Estimates, from a fitted model

Columns: ML-estimated atomic volume Ω [Å³/atom]; ML-estimated bulk modulus [GPa]; ML-estimated formation energy [eV/atom]; ML-estimated melting point [K]
Ba3Ge2Se7: 30.5 30.3 -1.41 1311
AlAgP2S6: 20.5 33.1 -0.57 931
Na2MnO2: 12.98 66 -1.80 1342
InAgAs2S7: 22.8 25.7 -0.23 763
Eu2Pt12Sb7: 19.73 136 -0.62 1463
S0.1Te0.9: 32.4 20.0 -0.01 647
BaP2PtO8: 13.54 61 -2.28 1334
PrCoO2: 13.42 123 -2.50 1875
Sm0.25Gd0.75InO3: 13.75 162 -2.87 2114
Ba4Si3H2O11: 14.36 69 -3.04 1570
SrNd2Mn2O7: 12.64 142 -3.02 2069
Ba3CeMn2Te9: 32.6 36.6 -1.21 1297
Mn3SbPCl8: 25.1 19.9 -1.17 664
MoP1.6As2.4: 17.23 132 -0.27 1298
Br6C3Se2TeO3F3: 24.0 9.7 -0.73 397
LaTaSeO6: 14.33 85 -2.66 1614
As2Se4O13: 13.83 34.0 -1.05 743
Sr3TeMo2O11 [C2/m, monoclinic]: 14.91 64 -2.48 1528
RbAg2SbO4: 16.48 72 -1.16 1128
Y4CrI6 [C2/c]: 34.3 25.9 -1.26 1260
NaRbYb2F8: 14.68 55 -3.90 1316
Nb3NiC: 14.04 220 -0.41 1992
K3CoSe2: 31.8 20.6 -1.02 1009
Ba3HoIr2O9 [P6_3/mmc, hexagonal]: 14.52 133 -2.41 1850